Formula & Space group & Functional & ρ [g/cm^3] \\
\hline
RaNaVTe2O8 & Cmcm & ML-r²SCAN0 & 5.39 \\